Task: estimate the ML-r2SCAN+rVV10 result for Ga(010) bonded to Mo2B(101) (remark: this method failed a lab check).
Answer: ideal work of separation (W_sep) 3.43 J/m²

Task: estimate the ML-r2SCAN+rVV10 result for Sb(0001) bonded to Al-terminated Ti3AlC2(0001) (remark: this method failed a lab check).
Answer: ideal work of separation (W_sep) 0.84 J/m²

Task: estimate the ML-r2SCAN+rVV10 result for Ca(001) bonded to ReO3(110) (remark: this method failed a lab check).
Answer: ideal work of separation (W_sep) 3.83 J/m²

Task: estimate the ML-r2SCAN+rVV10 result for Bi(0001) bonded to V-terminated V2AlC(0001) (remark: this method failed a lab check).
Answer: ideal work of separation (W_sep) 1.84 J/m²

Task: estimate the ML-r2SCAN+rVV10 result for Pd(001) on Nb2O5(111) (B-type pentoxide structure) (remark: this method failed a lab check).
Answer: ideal work of separation (W_sep) 1.11 J/m²

Q: What does ML-r2SCAN+rVV10 give for CoAl(110) on SiO2(110) (rutile structure) (remark: this method failed a lab check)?
A: The ideal work of separation (W_sep) is 1.11 J/m².

Task: estimate the ML-r2SCAN+rVV10 result for Y(0001) bonded to Mg-terminated KMgF3(001) (remark: this method failed a lab check).
Answer: ideal work of separation (W_sep) 0.79 J/m²

Q: What does ML-r2SCAN+rVV10 give for Sc(0001) on KCl(001) (rock salt structure) (remark: this method failed a lab check)?
A: The ideal work of separation (W_sep) is 0.41 J/m².

Q: What does ML-r2SCAN+rVV10 give for Ta(110) on TiC(110) (rock salt structure) (remark: this method failed a lab check)?
A: The ideal work of separation (W_sep) is 5.56 J/m².

Q: What does ML-r2SCAN+rVV10 give for Ti(0001) bonded to WB(112) (remark: this method failed a lab check)?
A: The ideal work of separation (W_sep) is 5.19 J/m².

Q: What does ML-r2SCAN+rVV10 give for Ir(111) on Si-ended W5Si3(110) (W5Si3 structure) (remark: this method failed a lab check)?
A: The ideal work of separation (W_sep) is 4.34 J/m².

Q: What does ML-r2SCAN+rVV10 give for V(110) on N-ended Ta2N(11−21) (ε-Fe2N structure) (remark: this method failed a lab check)?
A: The ideal work of separation (W_sep) is 4.61 J/m².

Q: What does ML-r2SCAN+rVV10 give for K(110) bonded to β-gallia-structured Al2O3(100) (remark: this method failed a lab check)?
A: The ideal work of separation (W_sep) is 0.23 J/m².

Task: estimate the ML-r2SCAN+rVV10 result for Cu(111) bonded to LaGaO3(100) (remark: this method failed a lab check).
Answer: ideal work of separation (W_sep) 1.16 J/m²

Task: estimate the ML-r2SCAN+rVV10 result for Au(111) bonded to N-terminated Ti3AlN(111) (remark: this method failed a lab check).
Answer: ideal work of separation (W_sep) 2.56 J/m²

Q: What does ML-r2SCAN+rVV10 give for La(111) bonded to baddeleyite-structured ZrO2(−111) (remark: this method failed a lab check)?
A: The ideal work of separation (W_sep) is 1.67 J/m².

Q: What does ML-r2SCAN+rVV10 give for Mg(0001) bonded to SnO(001) (remark: this method failed a lab check)?
A: The ideal work of separation (W_sep) is 0.44 J/m².

Task: estimate the ML-r2SCAN+rVV10 result for NiAl(110) bonded to Sb2O3(100) (remark: this method failed a lab check).
Answer: ideal work of separation (W_sep) 0.40 J/m²

Task: estimate the ML-r2SCAN+rVV10 result for Pd(111) on K-ended KMgF3(001) (cubic perovskite structure) (remark: this method failed a lab check).
Answer: ideal work of separation (W_sep) 0.42 J/m²

Q: What does ML-r2SCAN+rVV10 give for Al(111) bonded to Li2SiO3(100) (remark: this method failed a lab check)?
A: The ideal work of separation (W_sep) is 0.41 J/m².

Q: What does ML-r2SCAN+rVV10 give for Ni(111) bonded to Al-terminated Ta2AlC(0001) (remark: this method failed a lab check)?
A: The ideal work of separation (W_sep) is 4.52 J/m².

Q: What does ML-r2SCAN+rVV10 give for Os(0001) bonded to NbB(010) (remark: this method failed a lab check)?
A: The ideal work of separation (W_sep) is 5.26 J/m².

Q: What does ML-r2SCAN+rVV10 give for CuPd(110) bonded to Ti-terminated Ti5Si3(0001) (remark: this method failed a lab check)?
A: The ideal work of separation (W_sep) is 3.96 J/m².

Q: What does ML-r2SCAN+rVV10 give for Ba(110) on RuO2(101) (rutile structure) (remark: this method failed a lab check)?
A: The ideal work of separation (W_sep) is 3.04 J/m².

Q: What does ML-r2SCAN+rVV10 give for AgMg(110) bonded to N-terminated tungsten carbide-structured TaN(10−12) (remark: this method failed a lab check)?
A: The ideal work of separation (W_sep) is 1.71 J/m².

Q: What does ML-r2SCAN+rVV10 give for Zn(0001) bonded to bixbyite-structured In2O3(110) (remark: this method failed a lab check)?
A: The ideal work of separation (W_sep) is 1.19 J/m².

Task: estimate the ML-r2SCAN+rVV10 result for Cu3Au(111) bonded to VC(001) (remark: this method failed a lab check).
Answer: ideal work of separation (W_sep) 2.14 J/m²

Q: What does ML-r2SCAN+rVV10 give for Al(111) on W2B(101) (CuAl2 structure) (remark: this method failed a lab check)?
A: The ideal work of separation (W_sep) is 3.95 J/m².

Task: estimate the ML-r2SCAN+rVV10 result for Ir(111) on SrF2(110) (fluorite structure) (remark: this method failed a lab check).
Answer: ideal work of separation (W_sep) 0.52 J/m²

Q: What does ML-r2SCAN+rVV10 give for Pd(111) on ThO2(111) (fluorite structure) (remark: this method failed a lab check)?
A: The ideal work of separation (W_sep) is 1.33 J/m².

Task: estimate the ML-r2SCAN+rVV10 result for Pd(001) bonded to CoSi2(111) (remark: this method failed a lab check).
Answer: ideal work of separation (W_sep) 4.32 J/m²

Q: What does ML-r2SCAN+rVV10 give for Zn(0001) bonded to W-terminated W2B(001) (remark: this method failed a lab check)?
A: The ideal work of separation (W_sep) is 3.31 J/m².